ML-r2SCAN gives a (112)-oriented surface of tetragonal NaCa₂Ga₂N₂F (space group I4/mmm) a vacuum work function of 2.80 eV. ML-r2SCAN gives the (30-1) surface of Fe7Ga3 (space group C2/m) a vacuum work function of 4.66 eV. ML-r2SCAN gives a (211)-oriented surface of tetragonal Y₃Rh₂Ga (space group P4/mmm) a vacuum work function of 3.18 eV. ML-r2SCAN predicts that the (10-11) surface of Ti2MgFe3 (space group P63/mmc) has a vacuum work function of 3.58 eV. ML-r2SCAN predicts that a (114)-oriented surface of tetragonal Sc₄SiSe₃ (space group I4/mmm) has a vacuum work function of 3.27 eV. ML-r2SCAN gives a (101̄7)-oriented surface of rhombohedral Hf₂Ni₃Ga (space group R3̄m) a vacuum work function of 3.93 eV. ML-r2SCAN predicts that the (11-20) surface of Co4Mn3B3 (space group P63mc) has a vacuum work function of 4.23 eV. ML-PBEsol predicts that a (001)-oriented surface of orthorhombic Sc₃Ti₅P₃C₃ (space group Pmmm) has a vacuum work function of 3.22 eV.